Compound, Symmetry, Theory, Electron effective mass [electron masses]
KCaTlAgF7, C2/c, ML-DFT (r2SCAN), 0.84